Crystal; Functional; Remark; θc [degrees]
Pb(111) on a KTaO3(110) (cubic perovskite structure) substrate; ML-r2SCAN+rVV10; this method failed a lab check; 98
Ta(110) on a Sn-terminated SrSnO3(010) (orthorhombic perovskite structure) substrate; ML-r2SCAN+rVV10; this method failed a lab check; 77
Sb(0001) on a RuO2(110) (rutile structure) substrate; ML-r2SCAN+rVV10; this method failed a lab check; 0
TiN(001) on an IrO2(110) (rutile structure) substrate; ML-r2SCAN+rVV10; this method failed a lab check; 44
RuAl(110) on V2C(110) (ζ-Fe2N structure); ML-r2SCAN+rVV10; this method failed a lab check; 52
Tl(0001) on PbF2(111) (fluorite structure); ML-r2SCAN+rVV10; this method failed a lab check; 100
Ag(111) on a WC-terminated W2C(110) (ζ-Fe2N structure) substrate; ML-r2SCAN+rVV10; this method failed a lab check; 15
Ta(110) on CaTiO3(100) (orthorhombic perovskite structure); ML-r2SCAN+rVV10; this method failed a lab check; 101
Pt(111) on a PbF2(111) (fluorite structure) substrate; ML-r2SCAN+rVV10; this method failed a lab check; 128
CuPd(110) on a VSi-terminated V3Si(001) (A15 structure) substrate; ML-r2SCAN+rVV10; this method failed a lab check; 3
K(110) on a NiGe(210) (MnP structure) substrate; ML-r2SCAN+rVV10; this method failed a lab check; 0
Sr(001) on a RuO2(110) (rutile structure) substrate; ML-r2SCAN+rVV10; this method failed a lab check; 0
Rh(001) on a N-terminated Ta2N(−12−11) (ε-Fe2N structure) substrate; ML-r2SCAN+rVV10; this method failed a lab check; 59
Ni(001) on a NbB(010) (CrB structure) substrate; ML-r2SCAN+rVV10; this method failed a lab check; 48
TiAl(101) on a BaF2(111) (fluorite structure) substrate; ML-r2SCAN+rVV10; this method failed a lab check; 131
CuAu(101) on a CaSnO3(001) (orthorhombic perovskite structure) substrate; ML-r2SCAN+rVV10; this method failed a lab check; 97
CuPd(110) on a NiSi(111) (MnP structure) substrate; ML-r2SCAN+rVV10; this method failed a lab check; 40
Na(110) on a PbO(001) (litharge structure) substrate; ML-r2SCAN+rVV10; this method failed a lab check; 91
Pd(001) on a TaN-terminated TaN(11−21) (ε-TaN structure) substrate; ML-r2SCAN+rVV10; this method failed a lab check; 41
K(110) on Ti-ended Ti5Si3(10−11) (Mn5Si3 structure); ML-r2SCAN+rVV10; this method failed a lab check; 0
CuAu(101) on a Ti2N(111) (anti-rutile structure) substrate; ML-r2SCAN+rVV10; this method failed a lab check; 25
V(110) on BaSO4(100) (baryte structure); ML-r2SCAN+rVV10; this method failed a lab check; 131
La(111) on N-ended TaN(0001) (tungsten carbide structure); ML-r2SCAN+rVV10; this method failed a lab check; 0
CuAu(101) on MgAl2O4(001) (spinel structure); ML-r2SCAN+rVV10; this method failed a lab check; 119